Estimated by a model fitted to DFT

1. monoclinic HfO2, Nb on the Hf sublattice immediately neighbouring the Nb_Hf substitutional defect: estimated HSE06 fixed-charge binding energy (q = -2) -0.09 eV
2. monoclinic ZrO2 in P21/c, nearest-neighbor pair of Zn substituting for Zr and Hf in place of one Zr atom: ML-estimated HSE06 equilibrium binding energy at the host's own trapped hole's level -0.02 eV